{"formula": "Mg2Cu3TaN6", "sg": "C2/m, No. 12", "xc": "ML-HSE06", "E_f [eV/atom]": -0.20}
{"formula": "Hf9AlZn4Ru4", "sg": "Immm, No. 71", "xc": "ML-r²SCAN", "E_f [eV/atom]": -0.47}
{"formula": "Y5Zn6In2Ag3Au2", "sg": "Cmmm", "xc": "ML-r²SCAN", "E_f [eV/atom]": -0.49}
{"formula": "Ta3Si2", "sg": "P4/mbm, No. 127", "xc": "ML-r2SCAN+rVV10", "E_f [eV/atom]": -0.59}
{"formula": "KMg2TiO7", "sg": "P21/c, No. 14", "xc": "ML-r²SCAN", "E_f [eV/atom]": -2.16}
{"formula": "Nb10Ge6N", "sg": "P-31m", "xc": "ML-r²SCAN", "E_f [eV/atom]": -0.63}
{"formula": "Hf6F14CuN2O5", "sg": "C2/c", "xc": "ML-r2SCAN+rVV10", "E_f [eV/atom]": -3.42}
{"formula": "Na2Mo3Se4", "sg": "P-1", "xc": "ML-HSE06", "E_f [eV/atom]": -0.87}
{"formula": "CrPt", "sg": "P-6m2, No. 187", "xc": "ML-PBEsol", "E_f [eV/atom]": -0.13}
{"formula": "TiWO4", "sg": "C2/c, No. 15", "xc": "ML-r²SCAN", "E_f [eV/atom]": -2.61}
{"formula": "Mn5OS4", "sg": "I4, No. 79", "xc": "ML-rev-vdW-DF2", "E_f [eV/atom]": -0.82}
{"formula": "YbPd2Si2", "sg": "I4/mmm, No. 139", "xc": "ML-r²SCAN", "E_f [eV/atom]": -0.89}
{"formula": "Zr3In", "sg": "I4/mmm, No. 139", "xc": "ML-r²SCAN", "E_f [eV/atom]": -0.27}
{"formula": "LaMg3V16O36", "sg": "P1, No. 1", "xc": "ML-r2SCAN+U", "E_f [eV/atom]": -2.57}
{"formula": "Mn4FeN2", "sg": "Cmcm, No. 63", "xc": "ML-r²SCAN", "E_f [eV/atom]": -0.37}
{"formula": "BaSrSiO4", "sg": "I-43m", "xc": "ML-r2SCAN+rVV10", "E_f [eV/atom]": -3.27}